Approximate values from a learned model.

ML-DFT-r2SCAN run on oxygen in titanium at 650 K finished: grain-boundary segregation free energy ΔG_seg = -0.08 eV
ML-r²SCAN+rVV10 run on amorphous lead-silver-selenium (68 at.% Pb, 25 at.% Ag and 7 at.% Se) (remark: a learned potential made the glass) finished: Young modulus = 31.8 GPa
ML-r²SCAN with HSE06 band edges run on Pt₃Zn on a GaP(001) substrate (remark: this method failed a lab check) finished: Schottky barrier height for electrons = 1.27 eV
ML-r²SCAN+rVV10 run on TaPdTe5 [Cmcm] finished: formation energy per atom = -0.37 eV per atom
ML-r²SCAN+U run on Ca₃Mo₂Si₃O₁₂ [Ia3̄d] finished: hole mass = 5.8 m_e
ML-r²SCAN+rVV10 run on amorphous Al₃₅.₈Zr₃.₅O₆₀.₇ (remark: a learned potential made the glass) finished: energy of formation from the elements = -3.27 eV per atom
ML-r²SCAN+rVV10 run on Sr₃AuN [P3̄m1] finished: free-carrier plasma frequency = 2.42 eV
ML-r²SCAN+rVV10 run on ZnIrCl₆ [C2] finished: predicted band gap E_g = 0.00 eV
ML-r²SCAN+rVV10 run on BaNbO₂N [Pmc2₁] finished: bulk modulus B = 133 GPa
ML-r²SCAN+rVV10 with HSE06 band edges run on P3̄1m Ta₂N(112̄1̄) deposited on R3̄m B₆P(0001) (remark: this method failed a lab check) finished: Schottky barrier height for electrons = 1.21 eV
an ML model of the study of a defect (r²SCAN, against HSE06's band edges) run on CdAlGeAs3 [I-42d], interstitial Pd (remark: further charges may be stable) finished: defect formation energy E_f (E_F at midgap, most favorable chemical potentials) = 1.71 eV
ML-DFT-r2SCAN run on La6Au2CN [Fmmm] finished: free-carrier plasma frequency = 2.58 eV
ML-HSE06 with spin–orbit coupling run on InₓAl₁₋ₓP (x = 0.125)/GaP heterostructure on a (110) GaAs substrate (remark: this method failed a lab check) finished: CBO (GaP − In₀.₁₂₅Al₀.₈₇₅P) = 0.19 eV
ML-r²SCAN+rVV10 run on amorphous boron-carbon-nitrogen (26 at.% B, 65 at.% C and 9 at.% N, density 2.449 g/cm³) (remark: a learned potential made the glass) finished: Young modulus = 306 GPa
ML-DFT-HSE06 run on amorphous Ge7Ga6Te87 (remark: a learned potential made the glass) finished: predicted gap without tail states = 1.18 eV
ML-r²SCAN+rVV10 run on ZrMo₂O₈ [C2/c] finished: isotope-pure κ_ph at T = 300 K, averaged over directions (BTE, r2SCAN) = 3.05 W/m·K
ML-r²SCAN with HSE06's shift run on amorphous Si₃₀.₅Zr₅O₅₁.₆N₁₂.₉ (remark: a learned potential made the glass; this method failed a lab check) finished: predicted band gap energy by the Tauc method = 4.55 eV
ML-DFT-r2SCAN run on PdSb₂ on a 4H-SiC(0001) substrate finished: interfacial energy = 1.70 J m-2
ML-DFT-r2SCAN run on Zn₃Al₂ [R3̄m], (101̄4) face finished: surface energy γ = 0.77 J m-2
ML-r²SCAN+rVV10 with HSE06 band edges run on F-43m ZnSe(100) on I-42m Cu2HgGeS4(110), fit 3 finished: VBO (ZnSe − Cu₂HgGeS₄) = -0.03 eV
ML-r²SCAN+U run on CsSrMoF₆ [Imma] finished: hole mass = 9.5 m_e
ML-r²SCAN+U run on Ba₈Ni₃Ta₄O₂₄ [R3̄m] finished: hole mass = 4.4 m_e
ML-PBEsol with spin–orbit coupling run on AlPtSi₂ [P2₁/m] finished: ρ(300 K) = 26.5 μΩ-cm
ML-DFT-r2SCAN run on Sc5As4Te [R-3m], Te and As on each other's sites, charge: 0 finished: antisite pair formation energy (nearby sites) = 0.16 eV
ML-r²SCAN with HSE06's shift run on amorphous aluminum-arsenic-selenium-sulfur (22 at.% Al, 30 at.% As, 18 at.% Se and 30 at.% S) (remark: a learned potential made the glass; this method failed a lab check) finished: predicted band gap energy by the Tauc method = 1.93 eV
ML-r²SCAN+U on a learned potential's paths run on Mn₂Al₂O₇ [Fd3̄m], Alᵢ migration, ion charge: 3, path: the easiest finished: migration barrier = 1.68 eV
ML-DFT-r2SCAN run on Y₇Nb₃O₁₈ [P1̄], (100) face finished: surface energy γ = 1.20 J m-2
ML-r²SCAN+rVV10 run on ScInO₃ [I4/m] finished: shear modulus of elasticity = 40.0 GPa
ML-DFT-HSE06 run on Co₄Sn₃Se₅ [R3] finished: predicted band gap E_g = 0.64 eV
ML-DFT-HSE06 run on Cs8SnSb4 [Fd-3m], C on Sb's site (remark: further charges may be stable) finished: (-/0) acceptor level above the valence band = 1.09 eV
ML-DFT-r2SCAN run on Sr3Si5 [Fdd2], (210) surface finished: vacuum work function = 3.20 eV
ML-DFT-r2SCAN run on BaIr/ZrO₂ stack (remark: a learned potential made the glass; this method failed a lab check) finished: EWF = 3.56 eV